These calculated values have been blurred a little, so none is exact.

At the approximate r2SCAN level, the lowest energy found relative to the nearest pair (charge -3, 4.24 Å apart) for the complex formed by a substitutional carbon impurity at the oxygen site and a substitutional lutetium impurity at the hafnium site in m-hafnia is -0.50 eV.
Question: For the complex formed by a substitutional manganese impurity at the gallium site and a nitrogen self-interstitial in wurtzite gallium(III) nitride, what is the transition level below conduction band (+1/0) in approximate HSE06? Answer: 2.60 eV.
The approximate PBE0 transition level above valence band (-1/-2) for a vacancy of Al next to a vacancy of N in wurtzite AlN (P63mc) is 2.8 eV.
When the complex formed by a substitutional phosphorus impurity at the sulfur site and the sulfur vacancy in molybdenite (molybdenum disulphide) (P63/mmc) is treated with approximate HSE06, the binding energy (positive if they attract) (between neutral defects) is -0.15 eV.
For reference, the approximate r2SCAN unrelaxed work of separation for Sc3Mo on a-SiO2 (remark: a learned potential made the glass) is 3.77 J/m².
For reference, the approximate r2SCAN top of the highest hop in which the guest moves for the carbon–vacancy pair moving on the oxygen sublattice in germania (GeO2) (P3121, α-quartz, q=0, unpaired electrons: 2) is about 2.1 eV.
